Q: What does ML-r2SCAN+rVV10 give for the Ru(0001)/corundum-type Ga2O3(01−12) interface (remark: this method failed a lab check)?
A: The separation work is 2.03 J m⁻².

Task: estimate the ML-r2SCAN+rVV10 result for the Bi(0001)/MgF2(100) interface (remark: this method failed a lab check).
Answer: separation work 0.19 J m⁻²

Q: What does ML-r2SCAN+rVV10 give for the La(001)/Al-terminated V2AlC(0001) interface (remark: this method failed a lab check)?
A: The separation work is 2.27 J m⁻².

Q: What does ML-r2SCAN+rVV10 give for the Pb(001)/Ta2O5(111) interface (remark: this method failed a lab check)?
A: The separation work is 0.36 J m⁻².

Task: estimate the ML-r2SCAN+rVV10 result for Fe(110) on TiSi2(001) (C49 structure) (remark: this method failed a lab check).
Answer: separation work 4.04 J m⁻²

Q: What does ML-r2SCAN+rVV10 give for the K(110)/La2SiO5(−101) interface (remark: this method failed a lab check)?
A: The separation work is 0.44 J m⁻².

Task: estimate the ML-r2SCAN+rVV10 result for the Ag(111)/TiAl-terminated Ti3AlC(111) interface (remark: this method failed a lab check).
Answer: separation work 2.97 J m⁻²

Task: estimate the ML-r2SCAN+rVV10 result for CuPd(110) on Sn-ended Zr2SnC(0001) (211 MAX structure) (remark: this method failed a lab check).
Answer: separation work 3.16 J m⁻²